# Properties predicted by machine learning for real and hypothetical materials (not first-principles results)

1. indium sulphide (In2S3) (R-3c, No. 167), (10-11) surface: ML-r2SCAN+rVV10 predicted gap at face 0.7 eV
2. SnAg2BaSe2S2 (C2, No. 5), (10-1) surface: ML-r2SCAN+rVV10 predicted gap at face 0.5 eV
3. ZnCa2N2 (I4/mmm, No. 139), (001) surface: ML-DFT-r2SCAN predicted gap at face 0.8 eV
4. La2Te5O13 (P-1), (001) surface: ML-DFT-r2SCAN predicted gap at face 3.5 eV
5. perovskite calcium hafnium sulfide, (001) surface: ML-DFT-r2SCAN predicted gap at face 1.9 eV
6. PtCo2Mn2Ca2O12 (C2/m, No. 12), (20-1) surface: ML-DFT-r2SCAN predicted gap at face 0.4 eV
7. In4YN5 (Cmc21, No. 36), (010) surface: ML-DFT-r2SCAN predicted gap at face 0.5 eV
8. LuO2 (C2/m, No. 12), (11-1) surface: ML-DFT-r2SCAN predicted gap at face 3.7 eV
9. Gd2Po4O11 (C2/c, No. 15), (11-2) surface: ML-DFT-r2SCAN predicted gap at face 2.9 eV
10. ZnLa2O4 (Pnma, No. 62), (001) surface: ML-DFT-r2SCAN predicted gap at face 3.2 eV
11. ZnCa3O4 (R-3c, No. 167), (01-12) surface: ML-DFT-r2SCAN predicted gap at face 2.8 eV
12. VLu7Gd8O24 (P-1, No. 2), (011) surface: ML-DFT-r2SCAN predicted gap at face 1.4 eV
13. SiPS (P42/mmc, No. 131), (101) surface: ML-DFT-r2SCAN predicted gap at face 1.4 eV
14. Cd3SeTe2 (Fdd2), (100) surface: ML-r2SCAN+rVV10 predicted gap at face 1.0 eV
15. Al6ScLuC6 (Pmn21, No. 31), (111) surface: ML-DFT-r2SCAN predicted gap at face 0.3 eV
16. Hf2CaO5 (P-1, No. 2), (001) surface: ML-DFT-r2SCAN predicted gap at face 4.2 eV